## CuPd(110) on Ti2N(101) (anti-rutile structure)
ML-r²SCAN+rVV10 results
remark: this method failed a lab check
ideal work of separation: 3.43 J/m^2

## La(111) on a GeO2(100) (rutile structure) substrate
ML-r²SCAN+rVV10 results
remark: this method failed a lab check
ideal work of separation: 3.41 J/m^2

## Ru(0001) on CoSi(110) (FeSi structure)
ML-r²SCAN+rVV10 results
remark: this method failed a lab check
ideal work of separation: 4.27 J/m^2

## Sc(0001) on a TiO2-terminated SrTiO3(001) (cubic perovskite structure) substrate
ML-r²SCAN+rVV10 results
remark: this method failed a lab check
ideal work of separation: 3.28 J/m^2